Machine-learning estimates, not calculations

- hexagonal V₂AlC(0001)/hexagonal VB₂(10-12) interface: ML-estimated r2SCAN+rVV10 work of separation 4.83 J/m²
- Cmcm FeAl6(111) on P42/mnm MoO2(001): ML-estimated r2SCAN+rVV10 work of separation 2.34 J/m²
- cubic DyH₂(110)/cubic K₂Se(111) interface: ML-estimated r2SCAN+rVV10 (remark: this method failed a lab check: work of separation) work of separation 0.43 J/m²
- I4/mcm Nb5Si3(100) on I-42d SiO2(110): ML-estimated r2SCAN+rVV10 (remark: this method failed a lab check: work of separation) work of separation 2.22 J/m²
- cubic Ge(111)/hexagonal MoSe₂(0001) interface: ML-estimated r2SCAN+rVV10 work of separation 0.45 J/m²
- cubic LaSn₃(110)/tetragonal WB(001) interface: ML-estimated r2SCAN+rVV10 work of separation 2.07 J/m²
- cubic DyH₂(110)/hexagonal BaAg₅(11-21) interface: ML-estimated r2SCAN+rVV10 work of separation 1.46 J/m²
- Os(0001) coating on Ni₂B(112): ML-estimated r2SCAN+rVV10 (remark: this method has passed no lab check, and failed one on pairs that react) work of separation 4.82 J/m²
- Fddd TiSi2(111) on Cmcm CaAg(111): ML-estimated r2SCAN+rVV10 work of separation 1.75 J/m²
- tetragonal InBi(001)/fcc Au(111) interface: ML-estimated r2SCAN+rVV10 work of separation 1.04 J/m²
- P4/nmm HfSiS(001) on Pnma Ca2Ge(001): ML-estimated r2SCAN+rVV10 (remark: this method failed a lab check: work of separation) work of separation 0.76 J/m²
- Fm-3m Al(100) on I4/mmm SrGa4(103): ML-estimated r2SCAN+rVV10 work of separation 1.51 J/m²